ML estimates for known or invented materials (not calculations).

Calculations on Cu4GaIn2Zr7 in #66 with ML-r2SCAN meta-GGA yield a G of 41.7 GPa.
With ML-r2SCAN meta-GGA, we obtain for Ca6SnO8 in Fm-3m an effective mass of electrons of 0.47 m₀.
With ML-r2SCAN and r2SCAN+rVV10, we obtain for BaCO3 in #62 an εs of 7.3.
Calculations on Sc2BiLaO6 in #146 with ML-G0W0 with spin-orbit coupling yield an estimated band-gap energy of 4.59 eV.
Calculations on the InAs1−xPx (x = 0.75)/AlAs interface on In0.5Ga0.5As(001) with ML-HSE06 + SOC (remark: this method failed a lab check) yield a conduction band discontinuity ΔEc (positive if higher in the second layer) of 0.44 eV.
With ML-r2SCAN with HSE06's shift, we obtain for amorphous As37Sb21In16Te26 (remark: a learned potential made the glass; this method failed a lab check) an estimated E_Tauc of 0.38 eV.
With ML-r2SCAN meta-GGA, we obtain for a dilute Sb dopant in Al in #194 a solution energy E_sol (elemental solute reference) of 1.34 eV.
Calculations on melt-quenched amorphous P0.52Hf0.29Si0.19OxNy (N/(N+O) = 0.37) with ML-r2SCAN+rVV10 (remark: a learned potential made the glass) yield a density of 4.65 g/cm3.
With ML-HSE06 + SOC, we obtain for the GaAs1−xPx (x = 0.125)/In0.125Al0.75Ga0.125P0.8125Sb0.1875 interface on Al0.75Ga0.25As(110) (remark: this method failed a lab check) a conduction band discontinuity ΔEc (positive if higher in the second layer) of 0.00 eV.
Calculations on melt-quenched amorphous Al0.48Si0.39Sc0.13O1.695 with an ML model of a learned potential yield a density of 2.69 g/cm3.
Calculations on Ta2Co on a GaP(001) substrate with ML-r2SCAN with HSE06 band edges (remark: this method failed a lab check) yield an Ec − EF at the interface of 1.17 eV.
Calculations on Ca9Be3Sb3O12F17 in Imm2 with ML-HSE06 hybrid DFT yield a high-frequency relative permittivity of 2.50.
Calculations on a-Co74Y26 with ML-r2SCAN meta-GGA (remark: a learned potential made the glass) yield a density of 7.01 g/cm3.
With an ML model of the study of adsorption in HSE06 (starting from r2SCAN's structures), we obtain for the (001) Nb2Ta surface in #65 a HSE06 ΔE_ads(H) of -1.14 eV.
With ML-r2SCAN+rVV10 with HSE06 band edges, we obtain for the Pd(111)–WSi2N4 monolayer interface (remark: this method failed a lab check) an Ec − EF at the interface of 1.34 eV.
With ML-HSE06 hybrid DFT, we obtain for VMnRbCsSbO7 in #1 a high-frequency relative permittivity of 2.92.
With ML-HSE06 + SOC, we obtain for the ZnxCd1−xSe (x = 0.1875)/InxGa1−xSb (x = 0.0625) interface on Al0.125Ga0.875Sb(110) (remark: this method failed a lab check) a valence band discontinuity ΔEv (positive if higher in the first layer) of -1.50 eV.
With ML-DD-RSH-CAM, we obtain for O vacancy in Gd3BiO4Cl4 in Amm2 (remark: further charges may be stable) a donor level (0/+) above Ev of 3.94 eV.
With ML-HSE06 hybrid DFT, we obtain for AgC2N3 in C2/m an estimated band-gap energy of 4.07 eV.
With ML-r2SCAN+rVV10, we obtain for the orthorhombic ZrSi(010)/rhombohedral GeTe(11-20) interface (remark: this method failed a lab check) a work of separation of 1.30 J m-2.
With ML-r2SCAN meta-GGA, we obtain for Ga2Si8PtAu14S27 in C2/m a G of 10.0 GPa.
Calculations on Y2O4 in #12 with ML-HSE06 hybrid DFT yield a high-frequency relative permittivity of 3.62.
With ML-r2SCAN meta-GGA, we obtain for LaIr4Ga in P-6m2 a G of 86 GPa.
With ML-r2SCAN meta-GGA, we obtain for crystalline NiZr on amorphous Al2O3 (remark: a learned potential made the glass; this method failed a lab check) an eWF of 3.68 eV.